These calculated values have been blurred a little, so none is exact

## m-HfO2, Si on Hf's site next to W on Hf's site
approximate HSE06 results
binding energy (positive if they attract) (Si_Hf(0) + W_Hf(0) → Si_Hf–W_Hf(0)): -0.33 eV

## 4H-SiC in P63mc, 1NN complex of the O-on-C substitution with As substituting for Si
approximate HSE06 results
binding energy evaluated at mid-gap: 0.53 eV

## wurtzite GaN, nearest-neighbor pair of interstitial nitrogen and substitutional scandium on the gallium sublattice
approximate HSE06 results
transition level for +2/+1 relative to the VBM: 0.99 eV